{"formula": "IrSi/AlGaN₂(000-1) Schottky junction", "xc": "ML-r2SCAN with HSE06 band edges", "remark": "this method failed a lab check", "electron barrier [eV]": 1.57}
{"formula": "cubic MgVCo₂", "sg": "Fm-3m", "case": "(110) surface", "xc": "ML-r²SCAN", "adsorption energy of S by r2SCAN [eV]": -3.13}
{"formula": "trigonal BeS₂C₂N₂", "sg": "P3m1", "xc": "ML-HSE", "estimated band gap [eV]": 2.12}
{"formula": "amorphous Ge53As7Te23Se17", "xc": "ML-r2SCAN with HSE06's shift", "remark": "a learned potential made the glass; this method failed a lab check", "estimated Tauc gap [eV]": 0.43}